Ga0.5Al0.5As/GaP0.375As0.625 heterojunction on In0.25Al0.75P(001) by ML-HSE06 + spin-orbit coupling (remark: this method failed a lab check) → Ev(Al0.5Ga0.5As) - Ev(GaAs0.625P0.375) -0.07 eV
SrBaZnN2 in I4mm by ML-HSE → ion-clamped dielectric constant 5.52